Predictions of a model fitted to DFT for possibly hypothetical materials.

orthorhombic Ag2ZnSiP4 (Pmn21, no. 31) by ML-r2SCAN meta-GGA -> largest piezoelectric shear constant d 5 pC/N